Estimates for ideal, clean interfaces

scandium trialuminide (100)/ytterbium disilicide (11-20) junction | ML-predicted r2SCAN+rVV10 | work of separation: 1.8 J m⁻²
calcium sulfate (001)/BaMg2As2(0001) junction | ML-predicted r2SCAN+rVV10 | work of separation: 0.45 J m⁻²
Nb3B4(101)/tin dioxide (100) junction | ML-predicted r2SCAN+rVV10 (remark: this method failed a lab check: work of separation) | work of separation: 3.3 J m⁻²
platinum manganese (001)/iron monoboride (210) junction | ML-predicted r2SCAN+rVV10 | work of separation: 3.98 J m⁻²
P63mc ZnO(0001)A on Pnma SrZnO2(001) | ML-predicted r2SCAN+rVV10 | work of separation: 2.25 J m⁻²
HoRh(110)/platinum(111) junction | ML-predicted r2SCAN+rVV10 | work of separation: 4.14 J m⁻²
P63/mmc Be(0001) on R3m NiS(11-20) | ML-predicted r2SCAN+rVV10 | work of separation: 1.92 J m⁻²
strontium(111)–O-terminated PdCoO2(0001) interface | ML-predicted r2SCAN+rVV10 (remark: this method has passed no lab check, and failed one on pairs that react) | work of separation: 4.67 J m⁻²
Ru2B3(10-12)/protactinium(110) junction | ML-predicted r2SCAN+rVV10 | work of separation: 5.03 J m⁻²
Ba3P4(010)/platinum(II) sulfide (110) junction | ML-predicted r2SCAN+rVV10 | work of separation: 1.64 J m⁻²
Sr2Nb5O9(001)/PtGeSe(010) junction | ML-predicted r2SCAN+rVV10 (remark: this method failed a lab check: work of separation) | work of separation: 1.54 J m⁻²
P3221 SiO2(10-10) on R-3m NiBr2(0001) | ML-predicted r2SCAN+rVV10 | work of separation: 0.22 J m⁻²
Cmcm BaPd(010) on F-43m ScPdSb(110) | ML-predicted r2SCAN+rVV10 (remark: this method failed a lab check: work of separation) | work of separation: 1.31 J m⁻²
BaMg2P2(0001)/silicon carbide (100) [F-43m] junction | ML-predicted r2SCAN+rVV10 | work of separation: 2.39 J m⁻²
silica(101) [P4_12_12]/iridium trifluoride (0001) junction | ML-predicted r2SCAN+rVV10 | work of separation: 1.51 J m⁻²
ScRh3(111)/Ta3AlC2(0001) junction | ML-predicted r2SCAN+rVV10 | work of separation: 5.19 J m⁻²
P42/n Nb3Si(110) on P63/mmc PdTe(10-10) | ML-predicted r2SCAN+rVV10 | work of separation: 3.13 J m⁻²
Fe3Al2Si4(021)/molybdenum diboride (10-11) junction | ML-predicted r2SCAN+rVV10 | work of separation: 4.4 J m⁻²
lead(100)/LaPd3(111) junction | ML-predicted r2SCAN+rVV10 | work of separation: 1.9 J m⁻²
Ta4AlC3(0001)/gallium arsenide (110) junction | ML-predicted r2SCAN+rVV10 (remark: this method failed a lab check: work of separation) | work of separation: 2.81 J m⁻²
hafnium(0001)–tungsten dioxide (100) interface | ML-predicted r2SCAN+rVV10 (remark: this method has passed no lab check, and failed one on pairs that react) | work of separation: 3.43 J m⁻²
LiPd(10-10)/gallium arsenide (110) junction | ML-predicted r2SCAN+rVV10 (remark: this method failed a lab check: work of separation) | work of separation: 1.94 J m⁻²
I4/mcm Ir3Si(110) on Fm-3m Rh(111) | ML-predicted r2SCAN+rVV10 | work of separation: 5.08 J m⁻²
nickel(100)/lithium zinc nitride (100) junction | ML-predicted r2SCAN+rVV10 (remark: this method failed a lab check: work of separation) | work of separation: 1.86 J m⁻²